Estimated by a model fitted to DFT

{"formula": "P63/mmc AuSn(10-10) on R-3 CrBr3(0001)", "xc": "surrogate r2SCAN+rVV10", "remark": "this method failed a lab check: work of separation", "work of separation [J/m²]": 0.3}
{"formula": "Pm-3m NdZn(111) on I4/mcm V5Si3(101)", "xc": "surrogate r2SCAN+rVV10", "work of separation [J/m²]": 3.2}
{"formula": "Hf (10-10)/rhombohedral Ga2O3 (10-11) stack", "xc": "surrogate r2SCAN+rVV10", "remark": "this method failed a lab check: work of separation", "work of separation [J/m²]": 4}
{"formula": "LiTl (110)/ZrOS (110) stack", "xc": "surrogate r2SCAN+rVV10", "remark": "this method failed a lab check: work of separation", "work of separation [J/m²]": 1.1}
{"formula": "RuAl(110) on N-ended Ti3AlN(111) (antiperovskite structure)", "xc": "surrogate r2SCAN+rVV10", "remark": "this method has passed no lab check, and failed one on pairs that react", "work of separation [J/m²]": 3.8}
{"formula": "Pnma PtGe(001) on P21/c MoO2(100)", "xc": "surrogate r2SCAN+rVV10", "work of separation [J/m²]": 1.1}
{"formula": "P4/nmm CaHI(001) on P-3m1 La2O2Se(01-11)", "xc": "surrogate r2SCAN+rVV10", "work of separation [J/m²]": 0.3}
{"formula": "P-6m2 LiPd(0001) on Pm-3n Nb3Sn(111)", "xc": "surrogate r2SCAN+rVV10", "work of separation [J/m²]": 3.6}
{"formula": "Ir (111) coating on MgTiO3 (0001)", "xc": "surrogate r2SCAN+rVV10", "remark": "this method failed a lab check: a work of adhesion's change between two substrates", "work of separation [J/m²]": 1}
{"formula": "PbBr2 (001)/Th2N2Te (101) stack", "xc": "surrogate r2SCAN+rVV10", "work of separation [J/m²]": 0.7}
{"formula": "tetragonal PbTiO3 (210)/SnO (001) stack", "xc": "surrogate r2SCAN+rVV10", "work of separation [J/m²]": 0.6}
{"formula": "TiSi2 (010) (Fddd)/Si2CN4 (100) stack", "xc": "surrogate r2SCAN+rVV10", "remark": "this method failed a lab check: work of separation", "work of separation [J/m²]": 1.4}
{"formula": "P63/mmc AuSn(0001) on P63/mcm Y5Si3(0001)", "xc": "surrogate r2SCAN+rVV10", "work of separation [J/m²]": 3.3}
{"formula": "Ni3N (0001)/PtSn (10-11) stack", "xc": "surrogate r2SCAN+rVV10", "work of separation [J/m²]": 3.2}
{"formula": "Pt (111)/Re (0001) stack", "xc": "surrogate r2SCAN+rVV10", "work of separation [J/m²]": 5.9}
{"formula": "Au (110)/CaCl2 (110) stack", "xc": "surrogate r2SCAN+rVV10", "remark": "this method failed a lab check: work of separation", "work of separation [J/m²]": 0.4}
{"formula": "R3m NiS(11-20) on I4/mcm Hf2Si(101)", "xc": "surrogate r2SCAN+rVV10", "work of separation [J/m²]": 3}
{"formula": "Rb2Se (111)/ZnO (0001)A stack", "xc": "surrogate r2SCAN+rVV10", "work of separation [J/m²]": 0.7}
{"formula": "SrBi2O4 (100)/tetragonal PbTiO3 (100) stack", "xc": "surrogate r2SCAN+rVV10", "work of separation [J/m²]": 0.7}
{"formula": "monoclinic MoO2 (100)/Ta2AlC (0001) stack", "xc": "surrogate r2SCAN+rVV10", "work of separation [J/m²]": 3.3}
{"formula": "WN (0001)/PaIr3 (111) stack", "xc": "surrogate r2SCAN+rVV10", "work of separation [J/m²]": 6.1}
{"formula": "Pd7Se4 (010)/CrB4 (001) stack", "xc": "surrogate r2SCAN+rVV10", "work of separation [J/m²]": 3.1}
{"formula": "V2AlC (0001)/SrGeTeO6 (11-20) stack", "xc": "surrogate r2SCAN+rVV10", "remark": "this method failed a lab check: work of separation", "work of separation [J/m²]": 4.7}
{"formula": "R-3 CaSnO3(0001) on P4/nmm BiOI(001)", "xc": "surrogate r2SCAN+rVV10", "work of separation [J/m²]": 0.4}
{"formula": "AlN (11-20)/ZrS3 (001) stack", "xc": "surrogate r2SCAN+rVV10", "work of separation [J/m²]": 0.4}
{"formula": "Fm-3m Co(111) on P6/mmm CoSn(0001)", "xc": "surrogate r2SCAN+rVV10", "work of separation [J/m²]": 3.9}
{"formula": "P63/mmc Pt2Si3(0001) on P63/mmc InGaO3(10-12)", "xc": "surrogate r2SCAN+rVV10", "remark": "this method failed a lab check: work of separation", "work of separation [J/m²]": 2.2}
{"formula": "Au (100)/Co2MnSi (110) stack", "xc": "surrogate r2SCAN+rVV10", "work of separation [J/m²]": 3}
{"formula": "Cu2MgSiSe4 (010)/SrAs (10-10) stack", "xc": "surrogate r2SCAN+rVV10", "work of separation [J/m²]": 1}
{"formula": "YRh2 (111)/Pt3Te4 (0001) stack", "xc": "surrogate r2SCAN+rVV10", "work of separation [J/m²]": 2}
{"formula": "Os (0001) coating on polar orthorhombic hafnia-type ZrO2 (110)", "xc": "surrogate r2SCAN+rVV10", "remark": "this method failed a lab check: a work of adhesion's change between two substrates", "work of separation [J/m²]": 2}
{"formula": "TiN (100)/VRh3 (100) stack", "xc": "surrogate r2SCAN+rVV10", "work of separation [J/m²]": 3}